{"formula": "Ba8CuIn2", "sg": "C2/m", "xc": "ML-DFT (r2SCAN)", "interband ε2 (1.25 eV)": 22.0}
{"formula": "La6In5Sn", "sg": "Cmmm", "xc": "ML-DFT (r2SCAN)", "interband ε2 (1.25 eV)": 42.5}
{"formula": "ordered NiSn0.8Ge0.2", "sg": "P4/mmm", "xc": "ML-DFT (r2SCAN)", "interband ε2 (1.25 eV)": 22.8}
{"formula": "CaHg2Pd", "sg": "P4/mmm", "xc": "ML-DFT (r2SCAN)", "interband ε2 (1.25 eV)": 20.6}